{"formula": "LaAg3Al", "sg": "Cmcm", "xc": "ML-DFT (r2SCAN)", "localized surface plasmon resonance quality factor −ε1/ε2 at 633 nm": 0.9}
{"formula": "LaNiGa", "sg": "Pnma", "xc": "ML-DFT (r2SCAN)", "localized surface plasmon resonance quality factor −ε1/ε2 at 633 nm": 0.0}
{"formula": "PdCu2Au2", "sg": "Cmc21", "xc": "ML-DFT (r2SCAN)", "localized surface plasmon resonance quality factor −ε1/ε2 at 633 nm": 0.6}
{"formula": "ZnCu2Ga", "sg": "Pmmn", "xc": "ML-DFT (r2SCAN)", "localized surface plasmon resonance quality factor −ε1/ε2 at 633 nm": 0.1}
{"formula": "ZrV2C", "sg": "R-3m", "xc": "ML-DFT (r2SCAN)", "localized surface plasmon resonance quality factor −ε1/ε2 at 633 nm": 0.0}
{"formula": "BaSr3Ir", "sg": "Cmcm", "xc": "ML-r2SCAN+rVV10", "localized surface plasmon resonance quality factor −ε1/ε2 at 633 nm": 0.3}
{"formula": "SrPt4Sb6", "sg": "R-3m", "xc": "ML-DFT (r2SCAN)", "localized surface plasmon resonance quality factor −ε1/ε2 at 633 nm": 0.0}
{"formula": "La3Al4Ag2", "sg": "C2/m", "xc": "ML-DFT (r2SCAN)", "localized surface plasmon resonance quality factor −ε1/ε2 at 633 nm": 0.1}
{"formula": "ScRu2Ga2", "sg": "P4/mbm", "xc": "ML-DFT (r2SCAN)", "localized surface plasmon resonance quality factor −ε1/ε2 at 633 nm": 0.1}
{"formula": "La4LiSe3", "sg": "Cmmm", "xc": "ML-DFT (r2SCAN)", "localized surface plasmon resonance quality factor −ε1/ε2 at 633 nm": 0.5}
{"formula": "AuCu4Zn4", "sg": "I4/mmm", "xc": "ML-DFT (r2SCAN)", "localized surface plasmon resonance quality factor −ε1/ε2 at 633 nm": 2.2}
{"formula": "Ca2Pd4PtSb3", "sg": "P-4m2", "xc": "ML-DFT (r2SCAN)", "localized surface plasmon resonance quality factor −ε1/ε2 at 633 nm": 0.5}